crystal; space group; case; functional; VBM depth below vacuum [eV]
N20H26O16Mg2; P-1, #2; (102) surface plane, from the bulk band edges; ML-DFT-HSE06; 7.02
YRhO3; Pnma, #62; (001) surface plane, from the bulk band edges; ML-DFT-r2SCAN; 4.81
Sr2CoSbO6; Fm-3m; (100) surface, from the bulk band edges; ML-DFT-HSE06; 5.64
CoHf2O5; P63/mmc; (10-10) surface, from the bulk band edges; ML-r²SCAN+U; 5.71
LiAl5S8; F-43m, #216; (210) surface plane, from the bulk band edges; ML-DFT-HSE06; 6.93
TlInF6; P1, #1; (011) surface plane, from the bulk band edges; ML-DFT-r2SCAN; 10.69
Ni3P2Se8; P-3m1, #164; (0001) surface plane, from the bulk band edges; ML-DFT-HSE06; 6.08
PtP2; Pa-3; (100) surface, from the bulk band edges; ML-DFT-HSE06; 5.97
K4Tl3ScO8; R-3m, #166; (10-11) surface plane, from the bulk band edges; ML-DFT-r2SCAN; 3.99
CaSiGeAuO6; P-1, #2; (100) surface plane, from the bulk band edges; ML-DFT-r2SCAN; 6.43
KBrO3; P2_1/m, #11; (001) surface plane, from the bulk band edges; ML-DFT-r2SCAN; 6.73
MnP2O6; P-31m, #162; (0001) surface plane, from the bulk band edges; ML-DFT-HSE06; 5.87
Sr2CrF8; C2/m; (11-1) surface, from the bulk band edges; ML-DFT-HSE06; 9.38
Bi6O7(CrO4)2; Ccc2; (010) surface, from the bulk band edges; ML-DFT-HSE06; 7.50
Ba3LuAsS7; Pnma, #62; (121) surface plane, from the bulk band edges; ML-DFT-HSE06; 5.55
Rb2PdBr4; P-3m1, #164; (0001) surface plane, from the bulk band edges; ML-r²SCAN+rVV10; 5.87
SiBAsO6; P2_1, #4; (100) surface plane, from the bulk band edges; ML-DFT-r2SCAN; 9.54
GeSi2; P-3m1, #164; (0001) surface plane, from the bulk band edges; ML-DFT-HSE06; 4.93
Ca3LaP3; P2_13, #198; (100) surface plane, from the bulk band edges; ML-DFT-r2SCAN; 3.67
Al9Sb8N; P1, #1; (101) surface plane, from the bulk band edges; ML-DFT-HSE06; 5.03
SnMg2Te3; Immm; (010) surface, from the bulk band edges; ML-DFT-HSE06; 4.32
ScAlNi3O6; Pnnm, #58; (011) surface plane, from the bulk band edges; ML-DFT-HSE06; 6.28
Ba3SiCl2; Fddd, #70; (001) surface plane, from the bulk band edges; ML-r²SCAN+rVV10; 2.11
Y2Zr2O7; P21/m; (12-1) surface, from the bulk band edges; ML-DFT-r2SCAN; 6.60